Estimates from a network trained on simulations for possibly hypothetical materials

* rhombohedral Au4Sn3Cu2Al3Mg8 [R3m]: ML-r²SCAN bulk modulus 78 GPa
* tetragonal TbPO4, rhenium on the terbium site (Re_Tb): ML-r2SCAN with HSE06 band edges (remark: further charges may be stable; 4f levels left out) transition level above valence band (0/-1) 5.54 eV
* triclinic FeBa2F6 [P-1]: ML-r2SCAN+U shear modulus 23.6 GPa
* amorphous Si0.68Zr0.32Ox: ML-r2SCAN+rVV10 (remark: a learned potential made the glass) density 3.11 g/cm³